Surrogate-model predictions

Formula, Method, Remark, Result
hexagonal TiB2(10-11) on a tetragonal KInTe2(110) substrate, ML-r²SCAN+rVV10, this method failed a lab check: work of separation, ideal work of separation (W_sep) 1.15 J/m^2
monoclinic ZrTe3(001) on a tetragonal YSi2(101) substrate, ML-r²SCAN+rVV10, -, ideal work of separation (W_sep) 0.99 J/m^2
cubic ZrRh3(110) on an orthorhombic BaSiN2(010) substrate, ML-r²SCAN+rVV10, this method failed a lab check: work of separation, ideal work of separation (W_sep) 1.24 J/m^2
cubic SrTiO3(110) on a cubic K2SiF6(110) substrate, ML-r²SCAN+rVV10, -, ideal work of separation (W_sep) 0.52 J/m^2
Pm-3m NbRh3(111) on R-3m RbHoSe2(10-14), ML-r²SCAN+rVV10, this method failed a lab check: work of separation, ideal work of separation (W_sep) 1.5 J/m^2
CuPd(110)/YB6(111) (calcium hexaboride structure), ML-r²SCAN+rVV10, "this method has passed no lab check, and failed one on pairs that react", separation work 2.63 J/m^2
Cu(001)/Si-ended Mo3Si(110) (A15 structure), ML-r²SCAN+rVV10, "this method has passed no lab check, and failed one on pairs that react", separation work 3.42 J/m^2
cubic Cu15Si4(110) on a tetragonal MnF2(100) substrate, ML-r²SCAN+rVV10, this method failed a lab check: work of separation, ideal work of separation (W_sep) 0.68 J/m^2
rhombohedral Mo3Te4(11-20) on a hexagonal CuS(0001) substrate, ML-r²SCAN+rVV10, -, ideal work of separation (W_sep) 0.57 J/m^2
Ce(111)/BaSO4(100) (baryte structure), ML-r²SCAN+rVV10, this method failed a lab check: a work of adhesion's change between two substrates, separation work 0.99 J/m^2
cubic Li2AgSb(110) on a cubic CuCl(110) substrate, ML-r²SCAN+rVV10, -, ideal work of separation (W_sep) 0.97 J/m^2
Cmcm BaPd(010) on I4/mcm Pt3Ge(211), ML-r²SCAN+rVV10, -, ideal work of separation (W_sep) 2.42 J/m^2
cubic TiIr3(110) on a tetragonal TaRu(101) substrate, ML-r²SCAN+rVV10, -, ideal work of separation (W_sep) 5.63 J/m^2
cubic AgBr(100) on a cubic KMgH3(100) substrate, ML-r²SCAN+rVV10, -, ideal work of separation (W_sep) 0.6 J/m^2
tetragonal GeO2(100) on a hexagonal GaS(0001) substrate, ML-r²SCAN+rVV10, -, ideal work of separation (W_sep) 0.21 J/m^2
Pnma Cr3C2(001) on Fd-3m La2Sn2O7(100), ML-r²SCAN+rVV10, this method failed a lab check: work of separation, ideal work of separation (W_sep) 2.02 J/m^2
cubic ZrCoBi(110) on a monoclinic Cu2SiSe3(010) substrate, ML-r²SCAN+rVV10, -, ideal work of separation (W_sep) 1.7 J/m^2
monoclinic Cu6Sn5(100) on a rhombohedral B(11-20) substrate, ML-r²SCAN+rVV10, this method failed a lab check: work of separation, ideal work of separation (W_sep) 2.6 J/m^2
tetragonal Cr5B3(001) on a rhombohedral La4Ti3O12(10-14) substrate, ML-r²SCAN+rVV10, this method failed a lab check: work of separation, ideal work of separation (W_sep) 1.86 J/m^2
tetragonal In(001) on a rhombohedral TiNb3O6(10-11) substrate, ML-r²SCAN+rVV10, this method failed a lab check: work of separation, ideal work of separation (W_sep) 0.65 J/m^2
cubic Pt(111) on a cubic V(100) substrate, ML-r²SCAN+rVV10, -, ideal work of separation (W_sep) 5.86 J/m^2
tetragonal AgYTe2(001) on a tetragonal OsAl2(001) substrate, ML-r²SCAN+rVV10, -, ideal work of separation (W_sep) 0.93 J/m^2
F-43m CdTe(111)A on R-3m KLaTe2(0001), ML-r²SCAN+rVV10, -, ideal work of separation (W_sep) 0.38 J/m^2
tetragonal CaWO4(112) on a cubic Xe(111) substrate, ML-r²SCAN+rVV10, -, ideal work of separation (W_sep) 0.17 J/m^2
cubic Co2FeAl(100) on a hexagonal ZrTe(10-10) substrate, ML-r²SCAN+rVV10, -, ideal work of separation (W_sep) 1.83 J/m^2
trigonal Sb2Te(0001) on an orthorhombic BiTaO4(010) substrate, ML-r²SCAN+rVV10, this method failed a lab check: work of separation, ideal work of separation (W_sep) 0.24 J/m^2
cubic Na(110) on an orthorhombic Ba3P4(010) substrate, ML-r²SCAN+rVV10, this method failed a lab check: work of separation, ideal work of separation (W_sep) 0.46 J/m^2
Pt(001)/AlPO4(10−12) (berlinite structure), ML-r²SCAN+rVV10, this method failed a lab check: a work of adhesion's change between two substrates, separation work 0.69 J/m^2
hexagonal NbN(10-10) on a monoclinic As2S3(010) substrate, ML-r²SCAN+rVV10, this method failed a lab check: work of separation, ideal work of separation (W_sep) 0.3 J/m^2
P63/mmc GaS(0001) on C2/m ZnV2O6(001), ML-r²SCAN+rVV10, -, ideal work of separation (W_sep) 0.2 J/m^2
W(110) [Im-3m] on a trigonal Sm2O2S(0001) substrate, ML-r²SCAN+rVV10, this method failed a lab check: work of separation, ideal work of separation (W_sep) 2.08 J/m^2
cubic ThRh3(100) on a cubic Na(110) substrate, ML-r²SCAN+rVV10, -, ideal work of separation (W_sep) 1.7 J/m^2